Machine-learning estimates, not calculations

zinc-blende InP, first-neighbour pair formed by Lu at a site normally held by In and an extra Li atom between lattice sites by ML-predicted HSE06 -> binding energy (attraction positive) for Lu_In(0) + Li_i(+1) → Lu_In–Li_i(+1) 0.02 eV
low quartz (SiO2), N on O's site next to Y on Si's site by estimated HSE06 -> binding energy for N_O(+1) + Y_Si(+2) → N_O–Y_Si(+3) 3.13 eV
rhombohedral LaAlO3, Ca_La substitution next to a F_i interstitial by ML-HSE06 -> binding energy of the pair in charge state 0 0.75 eV
monoclinic HfO2, first-neighbour pair formed by Fe at a site normally held by Hf and one In atom in place of a host Hf atom by surrogate HSE06 -> reaction energy gain for Fe_Hf(-1) + In_Hf(-1) → Fe_Hf–In_Hf(-2) -0.15 eV